compound  space group  method  plasma energy ħω_p [eV]
Bi3Sn3Sc10  P-62m  ML-DFT-r2SCAN  1.86